Estimates, from a fitted model

Table. ML-estimated θ_D [kelvin].
Ta₅AlSn₂ 280
Si₃Pb 297
K₄Sn₂Au₇ 139
TaNi₂Sn 216
Cu₀.₉₅Ag₀.₀₅Te₂ 203
lithium trifluoroberyllate (LiBeF₃) 466
BaNiTe₂ 194
NaFeSb (P4/nmm) 238
CaRu₂Ge₂ 308
Li₃Al₂Fe₃As₂P₃ 376
Sr₀.₁Ba₀.₉GeO₃ 339
LuPtIr5 300
Ta₀.₉Hf₀.₁ (Im3̄m, No. 229) 248
SrSn2P2 279
LaTaS2N (Imma) 285
KFeAs 242
Ni₂Ti₂As₂OF₂ 323
Sr₂CuSe₀.₆W₀.₄O₆ 382
K₃Ru 110
YInNi 262
SrNi₂ 250
LiGe0.05Sn3.95Au 177
SmOs₁.₈₅Ru₀.₁₅B₂ 338
Sb(MnSn)₆ 287